Estimated by a model fitted to DFT

I41/amd Sn(101) on I4/mcm Co2B(110) by ML-estimated r²SCAN+rVV10 -> W_sep 3.45 J m⁻²
Zr5Al3C(0001) (P63/mcm) on a Cs2Se3(110) (Cmc21) substrate by ML-estimated r²SCAN+rVV10 (remark: this method failed a lab check: work of separation) -> W_sep 2.21 J m⁻²
YPt3(100) (Pm-3m) on a BiOF(001) (P4/nmm) substrate by ML-estimated r²SCAN+rVV10 (remark: this method failed a lab check: work of separation) -> W_sep 1.07 J m⁻²
KPrS2(10-14) (R-3m) on a BaBiO3(111) (C2/m) substrate by ML-estimated r²SCAN+rVV10 -> W_sep 1.05 J m⁻²
Mo5Si3(110) (I4/mcm) on a LiI(110) (Fm-3m) substrate by ML-estimated r²SCAN+rVV10 (remark: this method failed a lab check: work of separation) -> W_sep 0.8 J m⁻²
K2S3(010) (Cmc21) on a SrMoO4(112) (I41/a) substrate by ML-estimated r²SCAN+rVV10 -> W_sep 0.93 J m⁻²
Ti2AlC(0001) (P63/mmc) on a NbPd3(001) (I4/mmm) substrate by ML-estimated r²SCAN+rVV10 -> W_sep 4.94 J m⁻²
P42/mnm Ti2N(111) on Fm-3m Co2MnGa(110) by ML-estimated r²SCAN+rVV10 -> W_sep 3.96 J m⁻²
TiGa3(001) (I4/mmm) on a MgGeP2(101) (I-42d) substrate by ML-estimated r²SCAN+rVV10 (remark: this method failed a lab check: work of separation) -> W_sep 1.59 J m⁻²
Ti5Te4(110) (I4/m) on a Ga2O3(01-12) (R-3c) substrate by ML-estimated r²SCAN+rVV10 (remark: this method failed a lab check: work of separation) -> W_sep 1.05 J m⁻²
R32 Ni3Se2(10-11) on Fm-3m LiF(100) by ML-estimated r²SCAN+rVV10 (remark: this method failed a lab check: work of separation) -> W_sep 0.29 J m⁻²
PtAl(110) (P213) on a Pt(111) (Fm-3m) substrate by ML-estimated r²SCAN+rVV10 -> W_sep 3.88 J m⁻²
Fd-3m ZrW2(100) on P42/n Zr3Ge(100) by ML-estimated r²SCAN+rVV10 -> W_sep 4.67 J m⁻²
Fm-3m Na2O(110) on P-3m1 Ag2BaS2(0001) by ML-estimated r²SCAN+rVV10 -> W_sep 0.95 J m⁻²
Ca(111) on MnP-type PdSi(011) by ML-estimated r²SCAN+rVV10 (remark: this method has passed no lab check, and failed one on pairs that react) -> W_sep 2.54 J m⁻²
Ni3N(0001) (P6322) on a PdSb2(111) (Pa-3) substrate by ML-estimated r²SCAN+rVV10 -> W_sep 2.82 J m⁻²
MgSc2S4(110) (Fd-3m) on a Cu2SiSe3(010) (Cc) substrate by ML-estimated r²SCAN+rVV10 -> W_sep 0.67 J m⁻²
Ag(110) (Fm-3m) on a Ti2N(111) (P42/mnm) substrate by ML-estimated r²SCAN+rVV10 -> W_sep 2.53 J m⁻²
ZrSiO4(110) (I41/amd) on a RbHgF3(100) (Pm-3m) substrate by ML-estimated r²SCAN+rVV10 -> W_sep 1.74 J m⁻²
Cu3Au(111) on BaO-ended BaSnO3(001) (cubic perovskite structure) by ML-estimated r²SCAN+rVV10 (remark: this method failed a lab check: a work of adhesion's change between two substrates) -> W_sep 0.87 J m⁻²
ScTe(10-10) (P63/mmc) on a CoAl(111) (Pm-3m) substrate by ML-estimated r²SCAN+rVV10 -> W_sep 2.16 J m⁻²
HfMo2(111) (Fd-3m) on a Ti2C(111) (Fd-3m) substrate by ML-estimated r²SCAN+rVV10 -> W_sep 5.74 J m⁻²
TiAl3(101) (I4/mmm) on a Pd2B(010) (Pnnm) substrate by ML-estimated r²SCAN+rVV10 -> W_sep 3.66 J m⁻²
Ba2OTe(001) (P4/nmm) on a BaHCl(001) (P4/nmm) substrate by ML-estimated r²SCAN+rVV10 -> W_sep 0.18 J m⁻²
CaTi2O4(001) (Cmcm) on an AlGaN2(010) (Pmc21) [wurtzite (10-10)] substrate by ML-estimated r²SCAN+rVV10 (remark: this method failed a lab check: work of separation) -> W_sep 2.56 J m⁻²
Cu(111) (Fm-3m) on a NbB(111) (Cmcm) substrate by ML-estimated r²SCAN+rVV10 -> W_sep 3.7 J m⁻²
SrMg2Bi2(0001) (P-3m1) on a Ca5P3O12F(0001) (P63/m) substrate by ML-estimated r²SCAN+rVV10 -> W_sep 0.98 J m⁻²
CoGe2(201) (Cmce) on a V3Si(110) (Pm-3n) substrate by ML-estimated r²SCAN+rVV10 -> W_sep 4.26 J m⁻²
I4/mmm TaNi2(001) on Pm-3m FeRh(110) by ML-estimated r²SCAN+rVV10 -> W_sep 4.01 J m⁻²
Cu(110) (Fm-3m) on an Er2O2Se(01-11) (P-3m1) substrate by ML-estimated r²SCAN+rVV10 (remark: this method failed a lab check: work of separation) -> W_sep 1.27 J m⁻²
Mo(100) (Im-3m) on a HgPo(100) (Fm-3m) substrate by ML-estimated r²SCAN+rVV10 -> W_sep 3.12 J m⁻²
GdSb(100) (Fm-3m) on a NbRu(110) (P4/mmm) substrate by ML-estimated r²SCAN+rVV10 -> W_sep 2.79 J m⁻²